These calculated values have been blurred a little, so none is exact.

Approximate r²SCAN predicts the activation energy of diffusion for vacancy-mediated Cr diffusion on the Rh sublattice in fcc rhodium to be about 3.89 eV.
In this work, the binding energy (positive if they attract) (between neutral defects) for the Be-vacancy pair (Be<sub>Ga</sub>–V<sub>Ga</sub>) in beta-gallium oxide (remark: Be_Ga–v_Ga(0) can rearrange into a lower defect; Be_Ga–v_Ga can rearrange into a lower defect; v_Ga can rearrange into a lower defect) at the approximate HSE06 level is 0.8 eV.
For the segregation energy per defect for a Σ17(334) grain boundary in molybdenum containing an interstitial carbon impurity at site 1, the approximate LDA (VASP, on a learned potential's structure, mesh ang: 32) value is -2.0 eV.
Density functional theory with approximate HSE06 puts the binding energy (positive if they attract) (between neutral defects) for the In-H pair (In<sub>Ge</sub>–H<sub>i</sub>) in diamond-cubic germanium (No. 227) at about 1.5 eV.
The conduction offset (film less substrate) for the cubic La<sub>2</sub>Hf<sub>2</sub>O<sub>7</sub>(110)/orthorhombic MoO<sub>3</sub>(100) heterojunction, according to approximate r2SCAN+rVV10 with HSE06 band edges, is 4.6 eV.
